Provenance: each value below was estimated by a machine-learned model emulating the named method, and none was calculated or measured. Some random noise has been added.

The defect-pair binding energy that estimated HSE06 assigns to substitutional Si on the O site as a nearest neighbour of interstitial Ni in α-Al2O3 (remark: all defects neutral) is 5.4 eV.
Note on Au(111)/NbC(110) (rock salt structure) with 4.0e14 atoms/cm² of F between film and substrate (remark: not checked against measurements): film-substrate work of separation (including relaxation, with the impurity remaining on the surface where it is more stable) with estimated r2SCAN is 0.9 J/m2.
For a single Mg3V defect in Si after capturing an extra Fe atom between lattice sites, we find the estimated HSE06 interstitial detachment energy (cost of moving the added interstitial far from the cluster, all species neutral) to be 2.9 eV.
The total binding energy (energy released on assembling the neutral cluster from isolated neutral defects) that estimated HSE06 assigns to a single Al3NV defect in Si is about 5.7 eV.
With estimated r2SCAN+rVV10, the relaxed work of separation for the RuAl(110)/Hf-ended orthorhombic perovskite-type SrHfO3(101) boundary decorated with 8.3 S atoms per square nanometre (remark: this method failed a lab check: a work of adhesion's change between two substrates) is 0.6 J/m2.
The estimated r2SCAN functional places the relaxed work of separation (impurity left on the energetically preferred surface) for a layer of NiAl(110) on a substrate of MnP-type NiSi(111) with F at 7.0 atoms per nm² sandwiched between them (remark: not checked against measurements) at about 0.9 J/m2.
For Cu(111) on NiGe(210) (MnP structure) with an amount of Cl equivalent to 2/3 ML between them (remark: not checked against measurements), estimated r2SCAN gives the film-substrate work of separation (including relaxation, with the impurity remaining on the surface where it is more stable) as 0.93 J/m2.
The pairwise binding energy obtained with estimated HSE06 for Ba substituting for Ce adjacent to Se at a site normally held by O in fluorite CeO2 (remark: all defects neutral) is 0.4 eV.
This section concerns Si (Fd-3m) containing O at an interstitial site attached to a vacancy decorated with one Se on adjacent substitutional sites, whose attachment energy (one extra neutral interstitial joining a neutral cluster, positive if bound) in estimated HSE06 is about 2.68 eV.
Estimated r2SCAN | NiAl(110) in contact with rock salt-type TiC(110) across an interface containing an amount of N equivalent to 0.36 ML (remark: not checked against measurements) | separation energy per unit area (after relaxation, impurity kept on the side that minimizes the energy) | about 2.7 J/m²
Property: work of separation; system: the Cu(111)-on-rutile-type TiO2(110) interface carrying 3.9e14 atoms/cm² of Ti (remark: not checked against measurements); estimated r2SCAN value: 1.3 J/m².
For an interface between Ba (bcc) and SiGe(110) containing one Al atom in place of a host Si atom (remark: an idealized interface), the energy of segregation (dopant at the optimal interface site minus dopant in the semiconductor) at the estimated r2SCAN level of theory is -0.49 eV.
The relaxed adhesion energy (work per area to split the interface, minimized over which surface keeps the impurity) for the Au(001)/IrSi(011) (MnP structure) interface with 6.8 atoms of N per square nanometre (remark: not checked against measurements), according to estimated r2SCAN, is 1.0 J/m2.
